ML-r2SCANh gives ordered Fe2S2.9375Se0.0625 (C2) an E_f of -0.5 eV per atom.
ML-DFT-PBEsol predicts that tantalum sulfide (Ta5S) (C2/m) has an E_f of -0.3 eV per atom.
ML-DFT-r2SCAN gives magnesium tin silicide (MgSnSi) (P21/c) an E_f of 0.0 eV per atom.
ML-DFT-r2SCAN predicts that SrPtZn11 (C2/m) has an E_f of -0.2 eV per atom.
ML-DFT-r2SCAN gives yttrium copper tungsten oxide (Y2Cu4W2O11) (P-1) an E_f of -2.1 eV per atom.
ML-DFT-r2SCAN gives LaY4Mn6Bi3Sb8 (Immm) an E_f of -0.7 eV per atom.
ML-DFT-r2SCAN gives CaNiOsGe2 (I-4m2) an E_f of -0.4 eV per atom.
ML-DFT-r2SCAN gives NpP2ClO8 (P21/m) an E_f of -2.3 eV per atom.
ML-PBE0 predicts that SrGe8Sn7F48 (Fm-3m) has an E_f of -2.5 eV per atom.
ML-r2SCAN+rVV10 gives Rb2Cs3InBr6 (C2/m) an E_f of -1.8 eV per atom.
ML-DFT-r2SCAN predicts that ScFe4P12 (Pm) has an E_f of -0.5 eV per atom.
ML-r2SCAN+U gives Cu3Hf2Ta2O12 (Pn-3) an E_f of -2.6 eV per atom.